# Properties predicted by machine learning for possibly hypothetical materials (not simulated directly)

| Formula | Space group | System | Method | Remark | Result |
|---|---|---|---|---|---|
| orthorhombic Au4Pb3Pd2Sr6 | Cmce | - | ML-r²SCAN | - | estimated E_g 0.00 eV |
| tetragonal Ba2Sb2As | P-4m2 | - | ML-r2SCAN+rVV10 | - | plasma energy ħω_p 3.44 eV |
| Pu2Te3 | Ia-3 | - | ML-r²SCAN | - | estimated E_g 0.07 eV |
| orthorhombic Cu2Ca3O5 | Immm | neutral missing Cu atom (v_Cu), Cu-rich limit | ML-r²SCAN | - | E_f 1.77 eV |
| cubic ScFe4Se8(100) slab | F-43m | - | ML-r²SCAN | - | work function 5.53 eV |
| hexagonal AuVP | P-62m | - | ML-GGA-PBEsol | - | K_0 168 GPa |
| rhombohedral Be2Sc2Si2Te(01-15) slab | R-3m | - | ML-BEEF-vdW, on RPBE's structures | - | E_ads(O) from BEEF-vdW -1.61 eV |
| β-Ga2O3 (001) contacted by Zr2Si | - | - | ML-r2SCAN with HSE06 band edges | this method failed a lab check | E_c − E_F at the interface -0.05 eV |